ML-r²SCAN+rVV10 gives bilayer MoCuSeO6 (remark: this method failed a lab check) a work of separation of 0.460 J/m^2.

ML-r²SCAN+rVV10 predicts that bilayer CaSO3 (remark: this method failed a lab check) has a work of separation of 0.302 J/m^2.

ML-r²SCAN+rVV10 gives bilayer LiTa2S4 (remark: this method failed a lab check) a work of separation of 0.395 J/m^2.

ML-r²SCAN+rVV10 gives bilayer LaTe2S (remark: this method failed a lab check) a work of separation of 0.381 J/m^2.

ML-r²SCAN+rVV10 gives bilayer Zn3In2Se6 (remark: this method failed a lab check) a work of separation of 0.352 J/m^2.

ML-r²SCAN+rVV10 predicts that bilayer TaFeSe3 (remark: this method failed a lab check) has a work of separation of 0.314 J/m^2.

ML-r²SCAN+rVV10 gives bilayer TiNbS4 (remark: this method failed a lab check) a work of separation of 0.349 J/m^2.

ML-r²SCAN+rVV10 gives bilayer ThCl2Br2 (remark: this method failed a lab check) a work of separation of 0.250 J/m^2.

ML-r²SCAN+rVV10 gives bilayer HfNbS4 (remark: this method failed a lab check) a work of separation of 0.325 J/m^2.

ML-r²SCAN+rVV10 gives bilayer BaSb2F12 (remark: this method failed a lab check) a work of separation of 0.284 J/m^2.

ML-r²SCAN+rVV10 predicts that bilayer HfTeS (remark: this method failed a lab check) has a work of separation of 0.278 J/m^2.

ML-r²SCAN+rVV10 predicts that bilayer MoCdSeO6 (remark: this method failed a lab check) has a work of separation of 0.509 J/m^2.

ML-r²SCAN+rVV10 gives bilayer NbOsS4 (remark: this method failed a lab check) a work of separation of 0.370 J/m^2.

ML-r²SCAN+rVV10 gives bilayer ZrMoS4 (remark: this method failed a lab check) a work of separation of 0.320 J/m^2.

ML-r²SCAN+rVV10 gives bilayer ReAg2Br6 (remark: this method failed a lab check) a work of separation of 0.241 J/m^2.

ML-r²SCAN+rVV10 gives bilayer CoS (remark: this method failed a lab check) a work of separation of 0.412 J/m^2.

ML-r²SCAN+rVV10 gives bilayer SiP (remark: this method failed a lab check) a work of separation of 0.255 J/m^2.

ML-r²SCAN+rVV10 gives bilayer TaMnTe3 (remark: this method failed a lab check) a work of separation of 0.327 J/m^2.

ML-r²SCAN+rVV10 gives bilayer MnO2 (remark: this method failed a lab check) a work of separation of 0.371 J/m^2.

ML-r²SCAN+rVV10 gives bilayer MnI2 (remark: this method failed a lab check) a work of separation of 0.198 J/m^2.

ML-r²SCAN+rVV10 predicts that bilayer Cu3Te2O6Br2 (remark: this method failed a lab check) has a work of separation of 0.272 J/m^2.

ML-r²SCAN+rVV10 predicts that bilayer TaOsS4 (remark: this method failed a lab check) has a work of separation of 0.362 J/m^2.

ML-r²SCAN+rVV10 predicts that bilayer VOI2 (remark: this method failed a lab check) has a work of separation of 0.258 J/m^2.

ML-r²SCAN+rVV10 gives bilayer Sb2Te2S (remark: this method failed a lab check) a work of separation of 0.309 J/m^2.